Machine-learning estimates, not calculations

## m-hafnia, defect pair of a tin substitutional on hafnium and a selenium substitutional on oxygen (Sn<sub>Hf</sub>–Se<sub>O</sub>)
ML-predicted hybrid DFT (HSE06) results
remark: shallow levels aren't counted
(0/2-) charge transition level above the VBM: 4.55 eV

## boron nitride (F-43m, no. 216), defect pair of a nitrogen interstitial and an yttrium substitutional on boron (N<sub>i</sub>–Y<sub>B</sub>)
ML-hybrid DFT (HSE06) results
remark: shallow levels aren't counted
(+/0) charge transition level above the VBM: 1.91 eV

## CuAu-type In<sub>0.5</sub>Ga<sub>0.5</sub>As, defect pair of a potassium interstitial defect and a tin substitutional on indium (K<sub>i</sub>–Sn<sub>In</sub>), ordered alloy
estimated hybrid DFT (HSE06) results
association energy for Sn<sub>In</sub><sup>+</sup> + K<sub>i</sub><sup>+</sup> -> (Sn<sub>In</sub>–K<sub>i</sub>)<sup>2+</sup> (energy released on pairing): -0.3 eV

## SiC (P63mc), Au migration by the vacancy mechanism, 4H, on C's site, paired with a vacancy of C, charge -1
ML-estimated DFT (r2SCAN) results
migration barrier: 4.56 eV

## zincblende aluminum arsenide (F-43m, no. 216), defect pair of a nickel interstitial defect and an arsenic monovacancy (Ni<sub>i</sub>–V<sub>As</sub>)
ML-hybrid DFT (HSE06) results
remark: shallow levels aren't counted
(+/0) charge transition level above the VBM: 1.16 eV

## A-lanthana, defect pair of a nitrogen interstitial defect and a lithium substitutional on lanthanum (N<sub>i</sub>–Li<sub>La</sub>)
surrogate hybrid DFT (HSE06) results
association energy for Li<sub>La</sub><sup>0</sup> + N<sub>i</sub><sup>3+</sup> -> (Li<sub>La</sub>–N<sub>i</sub>)<sup>3+</sup> (energy released on pairing): 2.57 eV

## alpha-quartz silica, defect pair of a lithium substitutional on silicon and a gallium substitutional on silicon (Li<sub>Si</sub>–Ga<sub>Si</sub>)
estimated hybrid DFT (HSE06) results
association energy for Ga<sub>Si</sub><sup>-</sup> + Li<sub>Si</sub><sup>0</sup> -> (Ga<sub>Si</sub>–Li<sub>Si</sub>)<sup>-</sup> (energy released on pairing): 1.31 eV

## rutile GeO2 (P42/mnm), Na on Ge's site next to interstitial F
surrogate hybrid DFT (HSE06) results
association energy for Na<sub>Ge</sub><sup>2-</sup> + F<sub>i</sub><sup>-</sup> -> (Na<sub>Ge</sub>–F<sub>i</sub>)<sup>3-</sup> (energy released on pairing): 0.58 eV